Machine-learning estimates, not calculations

Calculations on the Cd_Hf-H_i pair in monoclinic HfO2 with ML-estimated HSE06 (remark: shallow levels aren't counted) yield an energy of the +1/0 transition above the valence band top of 0.81 eV.